{"formula": "C10H9NO2Se", "sg": "P-1", "xc": "ML-r2SCAN+rVV10", "remark": "without LO-TO splitting", "highest phonon wavenumber at q = 0 (without LO–TO splitting) [cm^-1]": 3183}